# Values estimated by a neural network for real and hypothetical materials

Q: What does ML-r2SCAN with spin–orbit coupling give for DyWN3 (R3, #146)?
A: The SOC-induced spin-splitting parameter α (conduction band) is 0.6836 eV Å.

Q: What does ML-r2SCAN with spin–orbit coupling give for Rb2PbP4O12 (I-4)?
A: The SOC-induced spin-splitting parameter α (conduction band) is 0.4922 eV Å.

Task: estimate the ML-r2SCAN with spin–orbit coupling result for C8H7CdClO6 (P-1, #2).
Answer: SOC-induced spin-splitting parameter α (conduction band) 0.0000 eV Å

Q: What does ML-r2SCAN with spin–orbit coupling give for Sc3Tl2InH4Br12 (R3)?
A: The SOC-induced spin-splitting parameter α (conduction band) is 0.1524 eV Å.

Task: estimate the ML-r2SCAN with spin–orbit coupling result for C10H18MgO9 (C2/c).
Answer: SOC-induced spin-splitting parameter α (conduction band) 0.0000 eV Å

Q: What does ML-r2SCAN with spin–orbit coupling give for Sr2ScPaO6 (P2_1/c, #14)?
A: The SOC-induced spin-splitting parameter α (conduction band) is 0.0000 eV Å.

Task: estimate the ML-r2SCAN with spin–orbit coupling result for Ba3O2S (Immm).
Answer: SOC-induced spin-splitting parameter α (conduction band) 0.0000 eV Å

Q: What does ML-r2SCAN with spin–orbit coupling give for DySi2BiO7 (P1, #1)?
A: The SOC-induced spin-splitting parameter α (conduction band) is 0.7514 eV Å.

Task: estimate the ML-r2SCAN with spin–orbit coupling result for Na6TiAl3Ga3GeO16 (C2/c, #15).
Answer: SOC-induced spin-splitting parameter α (conduction band) 0.0000 eV Å

Task: estimate the ML-r2SCAN with spin–orbit coupling result for KRbNaAgTe2 (C222_1, #20).
Answer: SOC-induced spin-splitting parameter α (conduction band) 0.0965 eV Å

Q: What does ML-r2SCAN with spin–orbit coupling give for CaSnO3 (calcium tin oxide) (R3c, #161)?
A: The SOC-induced spin-splitting parameter α (conduction band) is 0.0760 eV Å.

Task: estimate the ML-r2SCAN with spin–orbit coupling result for P6H7BrClN (P-1, #2).
Answer: SOC-induced spin-splitting parameter α (conduction band) 0.0000 eV Å

Task: estimate the ML-r2SCAN with spin–orbit coupling result for Mg2CaTe3 (P-3m1, #164).
Answer: SOC-induced spin-splitting parameter α (conduction band) 0.0000 eV Å

Task: estimate the ML-r2SCAN with spin–orbit coupling result for Na3Tl3SnBr8 (R-3m).
Answer: SOC-induced spin-splitting parameter α (conduction band) 0.0000 eV Å

Q: What does ML-r2SCAN with spin–orbit coupling give for Ca4V2C3S3 (C2/c, #15)?
A: The SOC-induced spin-splitting parameter α (conduction band) is 0.0000 eV Å.

Task: estimate the ML-r2SCAN with spin–orbit coupling result for Na2ZnGeSe4 (I-4, #82).
Answer: SOC-induced spin-splitting parameter α (conduction band) 0.0714 eV Å

Task: estimate the ML-r2SCAN with spin–orbit coupling result for Na3YSc2Se6 (C2/m, #12).
Answer: SOC-induced spin-splitting parameter α (conduction band) 0.0000 eV Å

Task: estimate the ML-r2SCAN with spin–orbit coupling result for YAgCdAs2 (P3m1, #156).
Answer: SOC-induced spin-splitting parameter α (conduction band) 0.1070 eV Å

Task: estimate the ML-r2SCAN with spin–orbit coupling result for Tl2PtW3O12 (R-3m, #166).
Answer: SOC-induced spin-splitting parameter α (conduction band) 0.0000 eV Å

Task: estimate the ML-r2SCAN with spin–orbit coupling result for Cs6Zr4Zn9Se22 (Cm).
Answer: SOC-induced spin-splitting parameter α (conduction band) 0.0822 eV Å

Task: estimate the ML-r2SCAN with spin–orbit coupling result for Cs2K5Rb5H12 (Pmmm, #47).
Answer: SOC-induced spin-splitting parameter α (conduction band) 0.0000 eV Å

Q: What does ML-r2SCAN with spin–orbit coupling give for Sr5Li5Sc3Al2Te15 (P-42m, #111)?
A: The SOC-induced spin-splitting parameter α (conduction band) is 0.0857 eV Å.

Task: estimate the ML-r2SCAN with spin–orbit coupling result for V4ZnHgTe12 (P2_1, #4).
Answer: SOC-induced spin-splitting parameter α (conduction band) 0.2721 eV Å

Task: estimate the ML-r2SCAN with spin–orbit coupling result for Rb3Cu2I5 (Pnma).
Answer: SOC-induced spin-splitting parameter α (conduction band) 0.0000 eV Å

Task: estimate the ML-r2SCAN with spin–orbit coupling result for C2I4 (P2_1/c, #14).
Answer: SOC-induced spin-splitting parameter α (conduction band) 0.0000 eV Å

Task: estimate the ML-r2SCAN with spin–orbit coupling result for CsFeMoO5 (Pnna).
Answer: SOC-induced spin-splitting parameter α (conduction band) 0.0000 eV Å

Q: What does ML-r2SCAN with spin–orbit coupling give for Ra2Sb3RuS7F9 (Cmmm, #65)?
A: The SOC-induced spin-splitting parameter α (conduction band) is 0.0000 eV Å.

Task: estimate the ML-r2SCAN with spin–orbit coupling result for LiHF2 (lithium hydrogen difluoride) (Pnnm, #58).
Answer: SOC-induced spin-splitting parameter α (conduction band) 0.0000 eV Å

Q: What does ML-r2SCAN with spin–orbit coupling give for CsLi2(SH)3 (P2_1, #4)?
A: The SOC-induced spin-splitting parameter α (conduction band) is 0.0850 eV Å.

Q: What does ML-r2SCAN with spin–orbit coupling give for CsRbHgCl4 (Pmmm, #47)?
A: The SOC-induced spin-splitting parameter α (conduction band) is 0.0000 eV Å.

Q: What does ML-r2SCAN with spin–orbit coupling give for AlCl2F (C2/c)?
A: The SOC-induced spin-splitting parameter α (conduction band) is 0.0000 eV Å.

Task: estimate the ML-r2SCAN with spin–orbit coupling result for LuAlF6 (R-3, #148).
Answer: SOC-induced spin-splitting parameter α (conduction band) 0.0000 eV Å